Estimates, from a fitted model

# ML-estimated maximum zone-centre phonon frequency [cm⁻¹]
CaO6: 1354
K3Sb2Br9: 213
Fe2W3O8: 778
TmEu3O6: 616
BeCu2GeSe4: 505
Tm2CoFe0.98V0.02S6: 368
FeGd(BO3)2: 1291
Bi2Se2.62Te0.38: 167
Cd0.3Zn0.7Se: 224
HfNa2F6: 564
NaZnO: 521
Rb1.04Fe1.66Ti6.96O16: 857
Sr2OSeO3: 782
Rb2PtN2: 1079
K2NaGdF6: 460
Hf3N2: 526
Cs2NaY0.97Ca0.03Cl6: 283
SrBa2TeO6: 745
Tc(CoO2)2: 705
Ca2FeF6: 495
NaSrN: 384
Br0.5As0.08Ru0.92F2: 587
NiSe0.18O1.82: 722
Cs6In2Te2Se15: 255
GdCdSc5O10: 699
CaAsO4: 907
La3TaO7: 810
Sr5Mn4O12: 672
Ti0.008Zr0.992SiO4: 1007
Y3Al6Bi8HO25: 1023
CeNi2H7: 1705
Ba3Al3Ge9P17: 457